intermetallic Mg<sub>2</sub>Ni<sub>3</sub>ZnGa<sub>4</sub> (P-4m2, No. 115) was studied in ML-r2SCAN, where its interband ε2 (1.5 eV) equals 20.6.
Sc2InMn2 (P-3m1) was studied in ML-r2SCAN, where its interband ε2 (1.5 eV) equals 20.2.
Within ML-r2SCAN, intermetallic LaAuNiIn (F-43m, No. 216) is found to have an interband ε2 (1.5 eV) of 20.3.
Nb<sub>6</sub>Te<sub>10</sub>Os<sub>4</sub>S<sub>5</sub> (P2<sub>1</sub>/m, No. 11) was studied in ML-r2SCAN, where its interband ε2 (1.5 eV) equals 9.5.
Within ML-r2SCAN, intermetallic Rh<sub>4</sub>AgSc<sub>3</sub> (Pmma, No. 51) is found to have an interband ε2 (1.5 eV) of 22.1.
Within ML-r2SCAN, GaNb<sub>3</sub>Hf<sub>12</sub>Y<sub>4</sub>SbC<sub>16</sub> (Cmcm, No. 63) is found to have an interband ε2 (1.5 eV) of 17.4.
Within ML-r2SCAN, intermetallic Ta<sub>6</sub>Mo<sub>5</sub>Ir (Immm, No. 71) is found to have an interband ε2 (1.5 eV) of 33.0.
SrRh3Be (P21/m) was studied in ML-r2SCAN, where its interband ε2 (1.5 eV) equals 30.9.
InSi6Te2 (P-62m) was studied in ML-r2SCAN, where its interband ε2 (1.5 eV) equals 5.31.
Within ML-r2SCAN, CaPdIn (Pnma) is found to have an interband ε2 (1.5 eV) of 18.3.
Within ML-r2SCAN, Ca3Ag4Ge4 (Immm) is found to have an interband ε2 (1.5 eV) of 10.0.
Within ML-r2SCAN, barium magnesium germanide (BaMg<sub>3</sub>Ge) (Cmmm, No. 65) is found to have an interband ε2 (1.5 eV) of 21.6.
Within ML-r2SCAN, intermetallic Ca<sub>2</sub>Pt<sub>4</sub>Sn<sub>3</sub>Ga (P-4m2, No. 115) is found to have an interband ε2 (1.5 eV) of 19.8.
intermetallic Ti<sub>6</sub>FeSc<sub>2</sub> (P-62m, No. 189) was studied in ML-r2SCAN, where its interband ε2 (1.5 eV) equals 27.6.
Within ML-r2SCAN, La2Al6Si3 (P-62m) is found to have an interband ε2 (1.5 eV) of 35.7.
intermetallic Pt<sub>4</sub>Zn<sub>3</sub>Al<sub>2</sub> (P-3m1, No. 164) was studied in ML-r2SCAN, where its interband ε2 (1.5 eV) equals 14.1.
intermetallic ZrCu<sub>4</sub>Rh (F-43m, No. 216) was studied in ML-r2SCAN, where its interband ε2 (1.5 eV) equals 22.9.
La<sub>8</sub>Si<sub>5</sub>Ni<sub>9</sub>Bi<sub>2</sub>Sb<sub>2</sub> (R3, No. 146) was studied in ML-r2SCAN, where its interband ε2 (1.5 eV) equals 20.6.
Within ML-r2SCAN, Ca<sub>18</sub>Co<sub>4</sub>TeIr<sub>2</sub>Se<sub>2</sub> (Immm, No. 71) is found to have an interband ε2 (1.5 eV) of 14.4.
Within ML-r2SCAN, barium molybdenum copper germanide (Ba<sub>2</sub>Mo<sub>3</sub>CuGe<sub>4</sub>) (P-4m2, No. 115) is found to have an interband ε2 (1.5 eV) of 19.3.
intermetallic Nb<sub>2</sub>Rh<sub>9</sub>Cu (P4/mmm, No. 123) was studied in ML-r2SCAN, where its interband ε2 (1.5 eV) equals 49.7.
intermetallic Zr<sub>3</sub>VCoRh<sub>2</sub> (Fm-3m, No. 225) was studied in ML-r2SCAN, where its interband ε2 (1.5 eV) equals 29.9.
Within ML-r2SCAN, manganese osmium chromium germanide (Mn<sub>3</sub>Os<sub>3</sub>CrGe<sub>2</sub>) (P4/mmm, No. 123) is found to have an interband ε2 (1.5 eV) of 25.2.
intermetallic Ni<sub>2</sub>AuCu<sub>4</sub> (Cmmm, No. 65) was studied in ML-r2SCAN, where its interband ε2 (1.5 eV) equals 23.4.
TiPt8Al2 (C2/m) was studied in ML-r2SCAN, where its interband ε2 (1.5 eV) equals 35.3.
Within ML-r2SCAN, Ti<sub>9</sub>ZrHf<sub>2</sub>Si<sub>6</sub>C<sub>6</sub> (Imm2, No. 44) is found to have an interband ε2 (1.5 eV) of 20.6.
lead zirconium tantalum oxide (Pb<sub>4</sub>ZrTa<sub>3</sub>O<sub>13</sub>) (R3m, No. 160) was studied in ML-r2SCAN, where its interband ε2 (1.5 eV) equals 0.326.
intermetallic TiV<sub>8</sub>Ni<sub>3</sub> (P3m1, No. 156) was studied in ML-r2SCAN, where its interband ε2 (1.5 eV) equals 45.1.
Within ML-r2SCAN, intermetallic Nb<sub>4</sub>W<sub>3</sub>V (Pmmm, No. 47) is found to have an interband ε2 (1.5 eV) of 29.8.
Within ML-r2SCAN, EuAl2In2SiRhW (Pmmm) is found to have an interband ε2 (1.5 eV) of 20.8.
BiAu6Zn (C2/m) was studied in ML-r2SCAN, where its interband ε2 (1.5 eV) equals 29.7.
Ti2In (I4/mmm) was studied in ML-r2SCAN, where its interband ε2 (1.5 eV) equals 26.0.